Surrogate-model predictions

wurtzite GaN, S at a N site paired with the N vacancy | ML-predicted HSE06 (remark: shallow levels aren't counted) | charge transition level (+1/0) below the conduction band minimum 0.63 eV
wurtzite AlN in P63mc, aluminum atom occupying a nitrogen site next to a vacant aluminum site | ML-estimated HSE06 (remark: shallow levels aren't counted) | +5/+4 level below the conduction band minimum 5.19 eV
bixbyite In2O3, Cl atom occupying an O site next to an O vacancy | estimated HSE06 (remark: shallow levels aren't counted) | ε(+3/+2) measured down from the conduction band edge 0.33 eV
β-Ga2O3, Se replacing an O atom beside an Al atom occupying a Ga site | ML-HSE06 (remark: shallow levels aren't counted) | +4/+2 level below the conduction band minimum 3.45 eV
monoclinic ZrO2 in P21/c, one Ba atom in place of a host Zr atom as a nearest neighbour of the Be_Zr substitutional defect | ML-predicted HSE06 (remark: shallow levels aren't counted) | transition level below conduction band (-2/-4) 2.64 eV
α-quartz SiO2 in P3221, N occupying one O site in the first coordination shell of one Be atom in an interstitial position | ML-predicted HSE06 (remark: shallow levels aren't counted) | energy of the +2/+1 transition below the conduction band bottom 7.46 eV
hexagonal BN, nearest-neighbor pair of the nitrogen vacancy and a bromine atom occupying a nitrogen site | ML-estimated HSE06 (remark: shallow levels aren't counted) | +1/0 level below the conduction band minimum 1.69 eV
silicon, nearest-neighbor pair of a Co interstitial and As at a Si site | ML-estimated HSE06 (remark: shallow levels aren't counted) | E_C − ε(+1/0) 0.29 eV
sinoite (Si2N2O), first-neighbour pair formed by a single Mo atom replacing Si and a single Te atom replacing N | ML-predicted HSE06 (remark: shallow levels aren't counted) | transition level below conduction band (0/-1) 1.62 eV
β-Si3N4, C_N-Li_i complex | ML-predicted HSE06 (remark: shallow levels aren't counted) | transition level below conduction band (0/-2) 0.42 eV
α-quartz GeO2 in P3121, Cl_i-Na_i complex | ML-HSE06 (remark: shallow levels aren't counted) | transition level below conduction band (+2/+1) 2.94 eV
4H-SiC, nearest-neighbour configuration of the Li_Si substitutional defect and Ga at a site normally held by Si | ML-HSE06 (remark: shallow levels aren't counted) | transition level below conduction band (0/-1) 2.56 eV
zircon-type HfSiO4, nearest-neighbour configuration of a single H interstitial and Mn on the Si sublattice | estimated HSE06 (remark: shallow levels aren't counted) | ε(+3/+2) measured down from the conduction band edge 7.06 eV
bulk 2H-MoS2, Ge on Mo's site next to interstitial H | ML-HSE06 (remark: shallow levels aren't counted) | CBM-referenced depth of ε(0/-1) 1.35 eV
bixbyite Y2O3, Ga_Y-Na_Y complex | ML-HSE06 (remark: shallow levels aren't counted) | CBM-referenced depth of ε(-2/-4) 0.09 eV
polar orthorhombic HfO2, Co interstitial paired with a Li_i interstitial | estimated HSE06 (remark: shallow levels aren't counted) | +1/0 transition level relative to the CBM (downward) 1.33 eV
2H-WSe2, missing tungsten atom beside silver at a tungsten site | ML-estimated HSE06 (remark: shallow levels aren't counted) | +1/0 level below the conduction band minimum 1.42 eV
carbon (C) in Fd3̄m, #227, Al at a substitutional site complexed with a vanadium interstitial | estimated HSE06 hybrid DFT (remark: shallow levels aren't counted) | E_CBM - E(+/2+) 5.17 eV
zinc-blende GaSb in F-43m, Na at a site normally held by Ga and the B_Ga substitutional defect side by side | ML-estimated HSE06 (remark: shallow levels aren't counted) | -1/-2 level below the conduction band minimum 0.59 eV
alpha-Al2O3, Mg on Al's site next to interstitial Cr | surrogate HSE06 (remark: shallow levels aren't counted) | -1/-2 transition level relative to the CBM (downward) 0.2 eV